Neural-network predictions for materials that may not exist:

ML-r2SCAN meta-GGA run on fcc copper, Mo at infinite dilution finished: solution energy referenced to the solute's elemental chemical potential = 2.04 eV
ML-r2SCAN+rVV10 run on Gd₄Zr₃Ti₃Bi₄O₂₄ (space group P-1, no. 2) finished: bulk modulus B = 133 GPa
ML-r2SCAN+rVV10 with HSE06 band edges run on Fm-3m Al(110) on Pnnm B2O2S(110) (remark: this method failed a lab check) finished: n-SBH = 1.72 eV
ML-r2SCAN meta-GGA run on strontium hafnium iron phosphide (SrHf₄FeP₂) (space group P6₃/mmc, no. 194) finished: bulk modulus B = 96 GPa
ML-r2SCAN meta-GGA run on BGSe (BaGa₄Se₇) (space group Pc, no. 7) finished: G = 16.2 GPa
ML-r2SCAN meta-GGA run on manganese aluminum carbide (Mn₃AlC) (space group Pm-3m, no. 221), (1 1 1) slab finished: E_surf = 2.03 J m⁻²
ML-r2SCAN meta-GGA run on lithium tin zirconium fluoride (LiSnZrF₇) (space group Cmcm, no. 63) finished: E_form = -3.39 eV/atom
ML-HSE06 hybrid DFT run on Gd₄Si₃O₁₂ (space group R3, no. 146) finished: predicted bandgap = 6.37 eV
ML-r2SCAN+rVV10 run on CaZrO₃(001)/ZnGeP₂(110) (remark: this method failed a lab check) finished: work of separation W_sep = 1.35 J m⁻²
ML-r2SCAN meta-GGA run on Ru₃SnPb₂ intermetallic (space group P6/mmm, no. 191), (0001) slab finished: E_surf = 0.90 J m⁻²
ML-r2SCAN+rVV10 run on amorphous Ga42Al31Hf27 oxide (remark: a learned potential made the glass) finished: Young's modulus (Y) = 134 GPa
ML-r2SCAN+rVV10 run on Si₄₇Te₃₄Se₁₉ glass (remark: a learned potential made the glass) finished: Young's modulus (Y) = 26.2 GPa
ML-r2SCAN meta-GGA run on Rh₆ZnAl₅ intermetallic (space group Immm, no. 71) finished: E_form = -1.09 eV/atom
ML-GW (G0W0 from r2SCAN) run on thallium plutonium titanium sulfide (Tl₂Pu₂TiS₆) (space group P1, no. 1) finished: predicted bandgap = 0.74 eV
ML-r2SCAN meta-GGA run on Fe₂P contact on Si(001) finished: interface energy = 2.19 J m⁻²
ML-r2SCAN+rVV10 run on SnAu2GeTe2S2 (space group C2) finished: effective mass of a hole (m*h) = 0.61 m_e
ML-r2SCAN+rVV10 run on zinc-blende SnSi finished: directionally averaged lattice thermal conductivity κl at room temperature for a monoisotopic composition (Peierls–Boltzmann equation, r2SCAN) = 102 W/m-K
an ML model of a dielectric-dependent hybrid with spin–orbit coupling run on NaNbO₃–La₀.₅Bi₀.₅AlO₃ heterointerface grown on SrSnO₃(001) (remark: this method failed a lab check) finished: CBO (La₀.₅Bi₀.₅AlO₃ relative to NaNbO₃) = 0.98 eV
ML-r2SCAN+rVV10 with HSE06 band edges run on Co(0001)/YVO₄(110) (zircon structure) finished: n-SBH = 0.43 eV
ML-r2SCAN meta-GGA run on neptunium dioxide (NpO₂) (space group I4₁/a, no. 88) finished: orientation-averaged linear expansion coefficient α(300 K) = 7.3 ppm/°C
ML-r2SCAN meta-GGA run on HfV₄Mn₅ intermetallic (space group P4/mmm, no. 123), neutral missing Mn atom (Va_Mn), Mn-rich finished: energy of formation = 2.26 eV
ML-r2SCAN+rVV10 run on Mg₃GeTe₅ (space group P-4m2, no. 115), neutral missing Ge atom (VGe), Ge-rich finished: energy of formation = 1.43 eV
ML-r2SCAN meta-GGA run on crystalline Ti₃Ta electrode on a-HfSiO₄ (remark: a learned potential made the glass) finished: unrelaxed work of separation = 3.41 J m⁻²
ML-r2SCAN meta-GGA run on calcium telluride (CaTe₄) (space group P2₁/m, no. 11), (1 0 2) slab finished: E_surf = 0.18 J m⁻²